Estimates for ideal, clean interfaces

With surrogate r2SCAN+rVV10, we obtain for Fd-3m YPt2(110) on I-42m V3S(100) a W_sep of 3.3 J/m^2.
Calculations on TiNiSn(110) covered by cubic TaN(100) with surrogate r2SCAN+rVV10 (remark: this method failed a lab check: work of separation) yield a W_sep of 2.5 J/m^2.
Calculations on the TaB(111)–Al3Sc(111) interface with surrogate r2SCAN+rVV10 (remark: this method has passed no lab check, and failed one on pairs that react) yield a W_sep of 3.3 J/m^2.
Calculations on Pa-3 MgTe2(100) on R-3m AgScO2(01-12) with surrogate r2SCAN+rVV10 yield a W_sep of 0.6 J/m^2.